Estimates, from a fitted model

For each compound: ML-estimated work function [electron-volts]; ML-estimated Debye temperature Θ_D [kelvins]; ML-estimated thermal conductivity λ [W/(m K)]
HgIn4P4Se, 4.9 244 2.94
Sb0.64Bi1.36Te1.85Se1.15 (space group R-3m), 5.1 171 0.85
BrGe2, 4.5 201 2.50
PtZr3, 3.7 238 8.4
cubic ZrC0.7735B0.1365 (space group Fm-3m), 3.5 648 29.0
tetragonal Y0.25Gd0.75 (space group I41/amd), 3.1 182 7.0
Zr0.5Hf0.5C, 4.1 618 34.2
La0.98Gd0.02B6.09, 2.9 723 86
CdClGeN, 4.9 244 3.25
Mn3P7, 4.9 716 13.6
NdGa6 (space group Pm-3m), 4.0 293 21.5
Nd0.89Sr0.11B6, 2.8 696 60
Fe7SbSe10, 5.2 217 1.51
FePb2S3, 4.3 195 0.86
Ho0.97Lu0.03, 3.2 190 9.6
Bi2Cr4S8Te4Zn3, 5.1 242 1.04
Ce0.35Ca0.65B6, 2.7 837 18.7
CsAs2Os2, 1.4 203 6.9
cobaltic oxide, 5.6 619 17.2
cubic GaRh3 (space group Pm-3m), 4.9 338 22.0
Ca0.76Sr0.24B6, 2.8 837 21.2
La0.2Sr0.8O6, 5.2 259 1.04
Ru0.4Rh0.6C0.96, 5.1 482 23.1
C2H5O, 5.0 299 3.35